Surrogate-model predictions

Crystal & Space group & Case & Theory & Result \\
\hline
silicon & - & interstitial Mn beside an extra, interstitial Li atom & ML-HSE06 & binding energy (positive if they attract) (Fermi level at the valence band's top) -0.45 eV \\
4H-SiC & - & single S atom replacing Si and a single In atom replacing C side by side & ML-estimated HSE06 & binding energy (positive if they attract) (In_C(0) + S_Si(+2) → In_C–S_Si(+2)) 1.39 eV \\
theta-Al2O3 & C2/m & P on Al's site next to a vacancy of Al & ML-HSE06 & association energy for P_Al(+2) + v_Al(0) → P_Al–v_Al(+2) 0.34 eV \\
wurtzite GaN & - & complex of P on the Ga sublattice and O on the N sublattice at nearest-neighbour separation & ML-predicted HSE06 & E_B (neutral) 0.97 eV \\
monoclinic HfO2 & - & F on O's site next to interstitial Li & ML-predicted HSE06 & complex binding energy, F_O(+1) + Li_i(+1) → F_O–Li_i(+2) -0.19 eV \\